Surrogate-model predictions

2H-MoS2, Co at an interstitial site with the Ta-on-Mo substitution as its nearest neighbour | ML-HSE06 | pair binding energy for a Fermi level at mid-gap 0.51 eV